silicon monofluoride in P-3m1, No. 164, at T = 300 K
functional: ML-r2SCAN+rVV10
four-phonon share of heat-carrying phonon scattering in per cent: 22.3

CsAgZnS<sub>2</sub> in Cmme, No. 67, at T = 300 K
functional: ML-r2SCAN+rVV10
four-phonon share of heat-carrying phonon scattering in per cent: 19.3

Ag<sub>2</sub>CdSiTe<sub>4</sub> in I-42m, No. 121, at T = 300 K
functional: ML-r2SCAN+rVV10
four-phonon share of heat-carrying phonon scattering in per cent: 31.5

In<sub>2</sub>Po<sub>6</sub>VCl<sub>18</sub> in C2, No. 5, at T = 300 K
functional: ML-r2SCAN+U
four-phonon share of heat-carrying phonon scattering in per cent: 16.8

CaZn<sub>3</sub>Se<sub>4</sub> in P6<sub>3</sub>, No. 173, at T = 300 K
functional: ML-r2SCAN
four-phonon share of heat-carrying phonon scattering in per cent: 13.0

potassium metatitanate in Cmce, No. 64, at T = 300 K
functional: ML-r2SCAN
four-phonon share of heat-carrying phonon scattering in per cent: 22.5

Ca<sub>6</sub>LaAlGa<sub>2</sub>Sb<sub>8</sub> in Cc, No. 9, at T = 300 K
functional: ML-r2SCAN
four-phonon share of heat-carrying phonon scattering in per cent: 9.3

In<sub>2</sub>SnSe<sub>4</sub> in Fddd, No. 70, at T = 300 K
functional: ML-r2SCAN+rVV10
four-phonon share of heat-carrying phonon scattering in per cent: 14.7

Rb<sub>2</sub>Sn(PO<sub>4</sub>)<sub>2</sub> in P-3, No. 147, at T = 300 K
functional: ML-r2SCAN
four-phonon share of heat-carrying phonon scattering in per cent: 22.4

Zn<sub>2</sub>CoF<sub>6</sub> in C2/c, No. 15, at T = 300 K
functional: ML-r2SCAN+U
four-phonon share of heat-carrying phonon scattering in per cent: 14.8

KNa<sub>2</sub>PtO<sub>2</sub> in Pnnm, No. 58, at T = 300 K
functional: ML-r2SCAN+U
four-phonon share of heat-carrying phonon scattering in per cent: 14.3

ZnInAlTe<sub>2</sub>Se<sub>2</sub> in P1, No. 1, at T = 300 K
functional: ML-r2SCAN+rVV10
four-phonon share of heat-carrying phonon scattering in per cent: 8.4

ordered Cd<sub>0.75</sub>Zn<sub>0.25</sub>Se in I-42m, No. 121, at T = 300 K
functional: ML-r2SCAN
four-phonon share of heat-carrying phonon scattering in per cent: 25.0

Mg<sub>2</sub>CdAuF<sub>10</sub> in P6<sub>3</sub>mc, No. 186, at T = 300 K
functional: ML-r2SCAN+rVV10
four-phonon share of heat-carrying phonon scattering in per cent: 10.2

Ni<sub>2</sub>PtO<sub>6</sub> in C2/m, No. 12, at T = 300 K
functional: ML-r2SCAN+rVV10
four-phonon share of heat-carrying phonon scattering in per cent: 3.42

CaGa<sub>2</sub>P<sub>2</sub> in R-3m, No. 166, at T = 300 K
functional: ML-r2SCAN+rVV10
four-phonon share of heat-carrying phonon scattering in per cent: 5.49

Zn2(SO3)F2 in Pc, at 300 K
functional: ML-r2SCAN+U
four-phonon share of heat-carrying phonon scattering in per cent: 18.1

CuAlOS in I212121, at 300 K
functional: ML-r2SCAN
four-phonon share of heat-carrying phonon scattering in per cent: 22.4

SrAl<sub>2</sub>Te<sub>4</sub> in P4/nbm, No. 125, at T = 300 K
functional: ML-r2SCAN+rVV10
four-phonon share of heat-carrying phonon scattering in per cent: 8.6

Ba<sub>3</sub>W<sub>2</sub>O<sub>9</sub> in C2/c, No. 15, at T = 300 K
functional: ML-r2SCAN
four-phonon share of heat-carrying phonon scattering in per cent: 12.0

PbCeI<sub>6</sub> in P-31c, No. 163, at T = 300 K
functional: ML-r2SCAN+rVV10
four-phonon share of heat-carrying phonon scattering in per cent: 18.7

La21Nd3Bi8O48 in C2/m, at 300 K
functional: ML-r2SCAN
four-phonon share of heat-carrying phonon scattering in per cent: 7.9

Ag<sub>3</sub>B<sub>2</sub>AlSe<sub>6</sub> in C2/c, No. 15, at T = 300 K
functional: ML-r2SCAN
four-phonon share of heat-carrying phonon scattering in per cent: 24.1

KSb in P2<sub>1</sub>2<sub>1</sub>2<sub>1</sub>, No. 19, at T = 300 K
functional: ML-r2SCAN+rVV10
four-phonon share of heat-carrying phonon scattering in per cent: 10.6

RbMn2F5 in Imma, at 300 K
functional: ML-r2SCAN
four-phonon share of heat-carrying phonon scattering in per cent: 19.6

AgBTeS in Cc, No. 9, at T = 300 K
functional: ML-r2SCAN+rVV10
four-phonon share of heat-carrying phonon scattering in per cent: 20.8

BaBeO<sub>2</sub> in Fd-3m, No. 227, at T = 300 K
functional: ML-r2SCAN
four-phonon share of heat-carrying phonon scattering in per cent: 12.4

Ca<sub>2</sub>ZnS<sub>2</sub>Se in Cmc2<sub>1</sub>, No. 36, at T = 300 K
functional: ML-r2SCAN+rVV10
four-phonon share of heat-carrying phonon scattering in per cent: 7.7

Sr<sub>2</sub>VS<sub>4</sub> in C2/m, No. 12, at T = 300 K
functional: ML-r2SCAN
four-phonon share of heat-carrying phonon scattering in per cent: 11.8

ScNb<sub>3</sub>S<sub>6</sub> in P6<sub>3</sub>/mcm, No. 193, at T = 300 K
functional: ML-r2SCAN
four-phonon share of heat-carrying phonon scattering in per cent: 2.48

LaPSe<sub>2</sub>S<sub>2</sub> in P-1, No. 2, at T = 300 K
functional: ML-r2SCAN+rVV10
four-phonon share of heat-carrying phonon scattering in per cent: 9.1

GeSi26C27 in P1, at 300 K
functional: ML-r2SCAN
four-phonon share of heat-carrying phonon scattering in per cent: 1.42